| Formula | Theory | Density [g/cm³] |
|---|---|---|
| a-Ga$_{23}$As$_{13}$S$_{64}$ (at.%) | an ML model of a learned potential | 3.0 |
| melt-quenched amorphous Si–La–Al–O–N (16.9 at.% Si, 11.5 at.% La, 10 at.% Al, 53 at.% O and 8.6 at.% N) | an ML model of a learned potential | 4.0 |
| melt-quenched amorphous Y<sub>17.9</sub>Al<sub>15.1</sub>Si<sub>4.7</sub>Ti<sub>1.2</sub>O<sub>61.2</sub> | an ML model of a learned potential | 4.0 |
| melt-quenched amorphous SiSbSe (atomic ratio Si:Sb:Se = 2:11:87) | an ML model of a learned potential | 4.4 |
| melt-quenched amorphous Sc–Zn–Ba–O–N (24.9 at.% Sc, 19.6 at.% Zn, 4.4 at.% Ba, 30.7 at.% O and 20.4 at.% N) | an ML model of a learned potential | 4.2 |
| melt-quenched amorphous Si<sub>13.4</sub>Y<sub>10.4</sub>Ta<sub>9.7</sub>O<sub>66.6</sub> | an ML model of a learned potential | 4.9 |
| melt-quenched amorphous Al<sub>14.1</sub>Si<sub>13.1</sub>Ta<sub>7.2</sub>O<sub>65.5</sub> | an ML model of a learned potential | 3.6 |
| melt-quenched amorphous Si<sub>14.4</sub>Ta<sub>12.5</sub>La<sub>5.1</sub>O<sub>67.9</sub> | an ML model of a learned potential | 4.9 |
| amorphous Ti42Al40As18 oxide | an ML model of a learned potential | 3.7 |
| amorphous Ge14Si17Se69 | an ML model of a learned potential | 3.4 |
| melt-quenched amorphous GeSiTeSe (atomic ratio Ge:Si:Te:Se = 11:10:15:64) | an ML model of a learned potential | 4.0 |
| amorphous Ge40Ga13Se35Te12 | an ML model of a learned potential | 4.9 |